formula	symmetry	method	result
Ag3SbF8	C222	ML-r2SCAN meta-GGA	hole Frohlich coupling 14.3
KRbCdPbO$_4$	R$\bar{3}$m	ML-r²SCAN shifted to the HSE06 gap	onset of direct absorption at 1 per μm 2.62 eV